Approximate values: calculated results with some random noise added.

Q: What is the approximate DFT-r2SCAN segregation energy (from the interior of Ge) for the Ge/Si(110) heterojunction with Tl on an interfacial Ge or Si site (0.8×10¹⁴ per cm²)? A: about 0.02 eV.
For Ga in place of Ge or Si at the interface of Si0.75Ge0.25 on Si(110) (1.19×10¹⁴ per cm²) (remark: the alloy is an ordered stand-in), the approximate DFT-HSE06 segregation energy (from the interior of Si0.75Ge0.25) is about 0.02 eV.
This section concerns N_As at the AlAs/GaAs(001) interface (1.56×10¹⁴ per cm²), whose segregation energy (from the interior of AlAs) in approximate DFT-HSE06 is -0.08 eV.
Checked the approximate DFT-HSE06 segregation energy (from the interior of In0.25Ga0.75N) for H as an interstitial at the interface of In0.25Ga0.75N on GaN(0001) (2.85×10¹⁴ per cm²) and got about 0.0 eV.
Turning to Zn in place of Ge or Si at the interface of Ge on Si(110) (1.59×10¹⁴ per cm²), the approximate DFT-HSE06 segregation energy (from the interior of Si) amounts to about -0.9 eV.
For reference, the approximate DFT-r2SCAN segregation energy (from the interior of GaAs) for the fluorine interstitial at the interface between Al0.25Ga0.75As and the GaAs(001) substrate (0.78×10¹⁴ per cm²) is about -0.59 eV.
Q: What is the approximate DFT-r2SCAN segregation energy (from the interior of Si) for Cl as an interstitial at the interface of Ge on Si(001) (0.84×10¹⁴ per cm²) (remark: another sort of site lies lower)? A: about -0.05 eV.
[approximate DFT-r2SCAN] The segregation energy (from the interior of Ge) for boron occupying the germanium site at the interface of GaAs grown on (001)-oriented germanium (1.55×10¹⁴ per cm²) is about -0.1 eV.
With approximate DFT-r2SCAN, the segregation energy (from the interior of GaAs) for Be in place of Ga or In at the interface of In0.5Ga0.5P on GaAs(001) (0.78×10¹⁴ per cm²) is -0.1 eV.
Turning to silicon substituted for gallium or indium at the interface between In0.5Ga0.5P and the GaAs(001) substrate (0.78×10¹⁴ per cm²), the approximate DFT-r2SCAN segregation energy (from the interior of GaAs) amounts to about -0.12 eV.
The approximate DFT-r2SCAN data give the segregation energy (from the interior of Si0.5Ge0.5) for substitutional Sn on Ge or Si sites at the Si0.5Ge0.5/Si(001) interface (0.84×10¹⁴ per cm²) (remark: the alloy is an ordered stand-in) as 0.0 eV.
